Output of a DFT surrogate for known or invented materials (not simulated directly):

orthorhombic RbAsCl$_2$ (space group Pmmn) by ML-r²SCAN+rVV10 → hole effective mass 0.96 m0
orthorhombic Ba$_2$ZnCoO$_4$ (space group Pmma) by ML-r²SCAN+U → hole effective mass 5.7 m0
Mn13Ge2I24 (space group P1) by ML-r²SCAN+U+rVV10 → hole effective mass 2.34 m0
triclinic ZnGa$_2$SnN$_4$ (space group P$\bar{1}$), carriers: holes by ML-HSE06 with spin-orbit coupling where it matters, averaged at 300 K → HSE06 mean hole effective mass m$_h$* 1.11 m0
cubic AlO(NO$_3$) (space group F$\bar{4}$3m) by ML-r2SCAN meta-GGA → hole effective mass 4.0 m0
rhombohedral K$_2$CdGeBr$_6$ (space group R$\bar{3}$) by ML-r²SCAN+rVV10 → hole effective mass 0.75 m0
monoclinic Lu$_4$MnS$_7$ (space group C2/m) by ML-r2SCAN meta-GGA → hole effective mass 2.11 m0
orthorhombic CsZnAuS$_2$ (space group Cmme) by ML-r²SCAN+rVV10 → hole effective mass 0.69 m0
Zn2Ga2S5 (space group R3m) by ML-r²SCAN+rVV10 → hole effective mass 0.99 m0
rhombohedral RbTcF$_6$ (space group R$\bar{3}$m) by ML-r2SCAN meta-GGA → hole effective mass 18.1 m0
tetragonal K$_3$Li$_3$Zr$_3$Te$_2$S$_{11}$ (space group P$\bar{4}$m2) by ML-r²SCAN+rVV10 → hole effective mass 0.87 m0
orthorhombic AlTi$_4$Ge$_2$AsO$_{16}$ (space group Cmmm) by ML-r²SCAN+rVV10 → hole effective mass 1.68 m0